Estimates, from a fitted model

For each compound: ML-estimated forbidden gap [electron volts]; ML-estimated formation enthalpy [eV/atom]; ML-estimated melting point [K]; ML-estimated Young modulus [GPa]; ML-estimated bulk modulus B [GPa]
PrNbO4: 4.5 -3.39 1984 131 132
CrSiH2O4: 3.7 -2.09 1135 106 68
Ba0.98Mg0.02SF: 2.7 -2.95 1314 57 45.9
PrBi7Sb2O17: 2.8 -1.60 1350 105 84
InSnSe2: 0.9 -0.49 899 43.5 40.8
Pt3AsO4I: 1.6 -0.67 1171 69 63
Rb2Mg2S2.75Te0.25: 3.6 -1.57 1345 38.5 30.0
Li2EuSiS4: 2.7 -1.62 1358 64 46.0
As2InHg3Br3: 1.8 -0.48 654 30.1 25.3
Rb2NbI6: 1.0 -1.11 834 13.9 11.7
Sr2ZnNi2S2O2: 1.2 -1.71 1501 110 79
Al2V4Cd6O19: 3.1 -2.20 1409 117 115
NaErTe4P8O30: 4.9 -2.16 1039 67 41.7
Sr0.1Ba0.9LiPO4: 7.5 -3.06 1526 87 69
Gd2Se0.9S0.1O2: 3.6 -3.49 2259 144 109
Cu0.675Ga0.6138Cs0.0062Ge0.365S2: 2.3 -0.67 1234 77 62
CsTb9Hg0.6Cd3.4Se18: 1.8 -1.71 1593 55 54
Er3InS6 (Cmc21): 2.4 -1.92 1634 82 75
Ca2CuSeO6: 2.8 -2.01 1442 102 89
ScTl0.94Cs0.06Te2: 0.66 -1.04 1416 51 33.4
ZnAl0.8In0.2Hg4Te8Ga: 0.9 -0.34 959 41.1 36.4
GaAgTe1.2S0.8: 1.7 -0.43 1031 49.6 50.1
CuBi0.95Ir0.05SO: 1.0 -0.74 1229 90 89
FeSeF: 1.5 -1.34 1053 68 54
EuAs4S7: 1.5 -0.57 802 38.0 27.5
Ag4Y4S9 (Pnma): 2.4 -1.52 1424 60 62
CeHO2 (I41/amd): 2.9 -2.83 1719 112 91
In0.33Ga0.67As0.2P0.8: 2.0 -0.45 1345 109 78
La2Fe3NiN9O31: 3.0 -1.00 757 49.3 45.2
La2ZrO5: 5.0 -3.83 2595 163 129
Hg1.96Ca0.04IO: 2.0 -0.44 729 29.5 38.4
CuBi(SiSe3)2: 1.2 -0.42 988 41.5 37.7